Approximate values: calculated results with some random noise added.

The approximate r2SCAN prediction for the shift of the band offsets (GaAs less Ge) of GaAs on Ge(001) with Pb incorporated on Ge sites at the interface (sheet concentration of 0.78×10¹⁴ atoms/cm²) is about 0.02 eV.
For a (10-12) GB in Ru with S substituting for Ru at the site of small Voronoi volume, approximate LDA (Quantum ESPRESSO, on a learned potential's structure, mesh ang: 32) gives the segregation energy per defect as about -2.0 eV.
With approximate r2SCAN, the migration barrier (along [0 0 1]) for Au migration by the interstitial mechanism in SiO2 (P3221, α-quartz, charge -1) is about 0.62 eV.
When the MgSSe (Se fraction 0.125)/HgZnSe (Hg fraction 0.375) heterojunction on ZnSe(001) is treated with approximate HSE06+SOC, the electron barrier from the first layer into the second is -1.43 eV.
As for interstitial beryllium diffusion in bulk 2H-molybdenum disulphide (charge state +2), the migration barrier (within the (0 0 1) plane) with approximate r2SCAN comes out at 0.7 eV.
Note on O on P's site next to interstitial H in zinc-blende GaP (F-43m): metastable transition level below conduction band (+2/+1) with approximate HSE06 is about 1.5 eV.
The predicted unrelaxed work of separation for a crystalline Zr3ScN4 electrode on ZrO2, interfacial oxygen 2 nm⁻² (remark: a learned potential made the glass), using approximate r2SCAN, is 4.5 J/m².
Modelling oxygen substituted for arsenic or phosphorus at the interface between In0.5Ga0.5As and the InP(001) substrate (sheet concentration of 1.43×10¹⁴ atoms/cm²) with approximate HSE06, one finds that the segregation energy (from the interior of InP) is about 0.00 eV.
Method: approximate r²SCAN+rVV10 with HSE06 band edges; property: valence offset (film less substrate); structure: P2/c MgWO4 (110) on a Pm-3m ScF3 (110) substrate; value: 2.78 eV.
Result for interstitial gallium diffusion in rutile stannic oxide (charge state +3), approximate r2SCAN level, migration barrier (along [0 0 1]): 0.1 eV.
The entry for I-42m Cu2HgGeS4 (001) on a Fd-3m MgAl2O4 (100) substrate records the approximate r²SCAN+rVV10 with HSE06 band edges valence offset (film less substrate) as 3.1 eV.
The binding energy (positive if they attract) (between neutral defects) obtained with approximate HSE06 for an oxygen divacancy (v_O–v_O) in zinc(II) oxide is 0.01 eV.
Turning to magnesium-site aluminum next to magnesium-site sodium (Al_Mg–Na_Mg) in magnesia, the approximate HSE06 binding energy (positive if they attract) (Fermi level at mid-gap) amounts to 0.86 eV.
According to approximate HSE06, the binding energy (positive if they attract) (between neutral defects) for oxygen-site chlorine next to a missing aluminum atom (Cl_O–v_Al) in α-aluminum oxide (#167) (remark: Cl_O–v_Al can rearrange into a lower defect; v_Al can rearrange into a lower defect) equals about 9.67 eV.
Based on approximate r²SCAN+rVV10, the unrelaxed work of separation for MoS2 monolayer in contact with IrTe2 is estimated at 0.63 J/m².
